ML estimates for materials that may not exist.

ML-r2SCAN meta-GGA predicts that Y₈Sc₂₃RuO₄₈ (space group P2, No. 3) (temperature: 300) has an isotropic average of the lattice thermal conductivity tensor at 300 K without isotopic disorder (phonon Boltzmann equation, r2SCAN meta-GGA) of 6.8 W/(m·K).
ML-HSE06 hybrid DFT gives LaVSO3 (space group Cmcm) an electronic part of the relative permittivity (εel) of 5.17.